monoclinic Bi2 S2 Se1(110) surface (space group No. 14) by ML-r2SCAN+rVV10 → ionization potential 5.43 eV
BaSnSi3O9 (space group P-6c2), Cl on O's site, in the growth that favours it most by ML-r2SCAN with HSE06 band edges (remark: further charges may be stable) → formation energy with Fermi level in mid gap 1.78 eV
a-Si₀.₇Ge₀.₃O₂/GaN by ML-r2SCAN with hybrid band edges (remark: a learned potential made the glass; this method failed a lab check) → electron barrier 2.75 eV
hexagonal O5 Se1 Sn1 Tl1 (space group No. 189), H interstitial (Hᵢ), in the growth that favours it most by ML-r2SCAN+rVV10 with HSE06 band edges (remark: further charges may be stable) → formation energy with Fermi level in mid gap 0.53 eV
melt-quenched amorphous InGeTeSe (atomic ratio In:Ge:Te:Se = 13:35:10:42) by ML-r2SCAN+rVV10 (remark: a learned potential made the glass) → Young's modulus 30.9 GPa
tetragonal C2 Pd3 Sn1(110) surface (space group No. 123) by ML-r2SCAN → surface energy 0.75 J/m²
monoclinic P8 Pd5 S2 (space group No. 14), S self-interstitial (Sᵢ), in the growth that favours it most by ML-r2SCAN with HSE06 band edges (remark: further charges may be stable) → formation energy with Fermi level in mid gap 1.95 eV
Mo-terminated Mo₂B(001) covered by Sb(0001) by ML-r2SCAN+rVV10 (remark: this method failed a lab check) → work of separation 2.26 J/m²
melt-quenched amorphous CdSbTeS (atomic ratio Cd:Sb:Te:S = 19:19:50:12) by ML-HSE06 (remark: a learned potential made the glass) → estimated gap without tail states 1.55 eV
orthorhombic Ca1 O8 S2 Sr1 (space group No. 38) by ML-r2SCAN → electronic permittivity 2.53
LaTe(100) (Fm-3m)/In₄Se₃(010) (Pnnm) by ML-r2SCAN+rVV10 with HSE06 band edges (remark: this method failed a lab check) → electron barrier -0.21 eV
triclinic O10 P2 Sr2 Te1(001) surface (space group No. 2), from the bulk band edges by ML-r2SCAN → ionization potential 6.92 eV
tetragonal Co2 Ge1 La1 Sn1 (space group No. 129) by ML-r2SCAN → estimated band gap 0.00 eV
orthorhombic Er1 O3 Sc1(121) surface (space group No. 62), from the bulk band edges by ML-r2SCAN+U (remark: 4f levels left out) → ionization potential 6.83 eV
tetragonal Mn1 N4 Th2 (space group No. 139), neutral missing N atom (VN), N-rich by ML-r2SCAN → defect formation energy 0.75 eV
AlN(10-10) with a Ni overlayer by ML-r2SCAN → interface energy 2.74 J/m²
tetragonal Cr1 Fe1 Ni6 Pt16 Sb1(111) surface (space group No. 123) by an ML model of the study of adsorption in HSE06+D4 (starting from r2SCAN's structures) → adsorption energy of H by HSE06+D4 -0.77 eV
monoclinic As1 Be1 Bi1(11-1) surface (space group No. 12) by ML-r2SCAN+rVV10 → work function 4.42 eV
melt-quenched amorphous GeTeS (atomic ratio Ge:Te:S = 36:38:26) by ML-r2SCAN with HSE06's shift (remark: a learned potential made the glass; this method failed a lab check) → estimated Tauc gap 0.72 eV
interface of β-AlGaO₃ with β-In₂O₃ on β-Al₀.₅Ga₁.₅O₃(001) by an ML model of a dielectric-dependent hybrid + spin-orbit coupling (remark: this method failed a lab check) → hole barrier from the first layer into the second -0.60 eV
triclinic Bi2 Nb1 O5 (space group No. 2) by ML-r2SCAN+rVV10 → energy of formation -2.00 eV per atom
monoclinic Ac2 Ge1 O5(001) surface (space group No. 15) by ML-r2SCAN → ionization potential 5.06 eV
cubic ordered Cd₀.₂₅Zn₀.₇₅S (space group No. 215), Zn self-interstitial (Znᵢ), in the growth that favours it most by ML-r2SCAN with HSE06 band edges (remark: further charges may be stable) → formation energy with Fermi level in mid gap 1.60 eV
tetragonal Hf1 O6 W2 (space group No. 136), neutral missing W atom (VW), W-rich by ML-r2SCAN → defect formation energy 1.43 eV
hexagonal As1 Pt1 Tm1(20-21) surface (space group No. 194) by ML-r2SCAN → work function 3.93 eV
AgBiO2 (space group P42/mmc) by ML-HSE06 → estimated band gap 1.61 eV
interface of GaAs₁₋ₓSbₓ (x = 0.375) with InₓAl₁₋ₓAs (x = 0.3125) on In₀.₁₂₅Al₀.₈₇₅Sb(001) by ML-HSE06 + spin-orbit coupling (remark: this method failed a lab check) → electron barrier from the first layer into the second 0.53 eV
MgAu on SiGe(110) by ML-r2SCAN with HSE06 band edges (remark: this method failed a lab check) → electron barrier 0.80 eV
tetragonal Co1 Pt3 Si4 Zr2 (space group No. 115) by ML-r2SCAN → energy of formation -0.94 eV per atom
orthorhombic Ba2 In1 Sc1 Se5 (space group No. 36) by ML-HSE06 → estimated band gap 2.15 eV
P63/mmc NbSe2(0001) on P42/mnm ZnF2(101) by ML-r2SCAN+rVV10 with HSE06 band edges (remark: this method failed a lab check) → electron barrier 2.62 eV
monoclinic ordered Hf₀.₅Zr₀.₅Se₃ (space group No. 6) by ML-r2SCAN+rVV10 → mean lattice thermal conductivity with one isotope of each element at 300 K by the Boltzmann equation in r2SCAN 4.5 W/(m K)